Values estimated by a neural network for possibly hypothetical materials (not simulated directly):

According to ML-r2SCAN, the (101) surface of Ba3Al2N4 (Pnna) (from the bulk band edges) has an electron affinity (EA) of -0.1 eV.
According to ML-r2SCAN, the (110) surface of Ca2Sn3O8 (C2/m) (from the bulk band edges) has an electron affinity (EA) of 3.6 eV.
At the ML-HSE06 level, the (010) surface of Zn3Mo2Se9 (P-1) (from the bulk band edges) shows an electron affinity (EA) of 4.5 eV.
According to ML-HSE06, a (110) slab of AgYS2 (I-42d) (from the bulk band edges) has an electron affinity (EA) of 3.4 eV.
According to ML-HSE06, a (010) slab of HgCd2S3 (Cc) (from the bulk band edges) has an electron affinity (EA) of 5.0 eV.
According to ML-HSE06, a (11-1) slab of SrMn(AsO4)F (C2/c) (from the bulk band edges) has an electron affinity (EA) of 2.1 eV.
At the ML-HSE06 level, a (310) slab of Ca3PbSe4 (P2/c) (from the bulk band edges) shows an electron affinity (EA) of 2.3 eV.
According to ML-HSE06, a (101) slab of Pr2TeSe2 (Pnma) (from the bulk band edges) (remark: 4f levels left out) has an electron affinity (EA) of 4.7 eV.
At the ML-r2SCAN level, a (210) slab of CsGa2P5O16 (Pc) (from the bulk band edges) shows an electron affinity (EA) of 2.8 eV.
According to ML-r2SCAN, the (010) surface of KTaSb2O6 (Pc) (from the bulk band edges) has an electron affinity (EA) of 2.8 eV.
According to ML-r2SCAN, the (101) surface of SnHfO3 (Pnma) (from the bulk band edges) has an electron affinity (EA) of 2.6 eV.
According to ML-HSE06, a (001) slab of GaIn7N8 (Cm) (from the bulk band edges) has an electron affinity (EA) of 4.5 eV.
According to ML-r²SCAN+rVV10, a (100) slab of As2SeS3 (Pnma) (from the bulk band edges) has an electron affinity (EA) of 4.2 eV.
At the ML-r2SCAN level, a (11-20) slab of CuTaSe2 (P6_3mc) (from the bulk band edges) shows an electron affinity (EA) of 4.2 eV.
At the ML-r2SCAN level, a (111) slab of double perovskite barium indium niobate (from the bulk band edges) shows an electron affinity (EA) of 0.3 eV.
According to ML-HSE06, a (100) slab of Te2P2O7 (C2/c) (from the bulk band edges) has an electron affinity (EA) of 2.4 eV.
At the ML-r2SCAN level, the (10-11) surface of NaBiTe2 (R-3c) (from the bulk band edges) shows an electron affinity (EA) of 3.6 eV.
According to ML-r2SCAN, a (010) slab of Ba3Ga3N5 (P-1) (from the bulk band edges) has an electron affinity (EA) of 0.4 eV.
According to ML-r²SCAN+rVV10, a (001) slab of Li2Sc2TiS6 (C2/m) (from the bulk band edges) has an electron affinity (EA) of 3.4 eV.
At the ML-r2SCAN level, the (10-10) surface of GdTa3O6 (P6322) (from the bulk band edges) shows an electron affinity (EA) of 2.2 eV.
According to ML-r2SCAN, a (10-11) slab of Ga3BO6 (R-3) (from the bulk band edges) has an electron affinity (EA) of 3.8 eV.
At the ML-HSE06 level, a (130) slab of NaAuS5 (Ibam) (from the bulk band edges) shows an electron affinity (EA) of 3.5 eV.
At the ML-HSE06 level, a (001) slab of Rb2TlYF6 (P2_1/c) (from the bulk band edges) shows an electron affinity (EA) of 0.2 eV.
At the ML-r²SCAN+rVV10 level, a (100) slab of lead sulfide (Fm-3m) (from the bulk band edges) shows an electron affinity (EA) of 3.7 eV.
According to ML-r2SCAN, a (02-1) slab of Ag2InAlSe3S (P1) (from the bulk band edges) has an electron affinity (EA) of 4.7 eV.
At the ML-r2SCAN level, the (110) surface of Cd2SiO3Cl2 (I4/m) (from the bulk band edges) shows an electron affinity (EA) of 4.6 eV.
According to ML-HSE06, a (11-26) slab of LaYGa2O6 (R3) (from the bulk band edges) has an electron affinity (EA) of 1.8 eV.
At the ML-HSE06 level, a (0001) slab of KNa2SbCl6 (R3) (from the bulk band edges) shows an electron affinity (EA) of 2.0 eV.
According to ML-r²SCAN+U, a (010) slab of BaY2NiS5 (Immm) (from the bulk band edges) has an electron affinity (EA) of 4.8 eV.
According to ML-HSE06, a (001) slab of C5H16I2MgO9P2 (P-1) (from the bulk band edges) has an electron affinity (EA) of 2.0 eV.
At the ML-HSE06 level, a (010) slab of NH4SrPO4 (Pna2_1) (from the bulk band edges) shows an electron affinity (EA) of 0.5 eV.
At the ML-r²SCAN+rVV10 level, the (120) surface of Cu2ZnSiS4 (Pmn21) (from the bulk band edges) shows an electron affinity (EA) of 3.4 eV.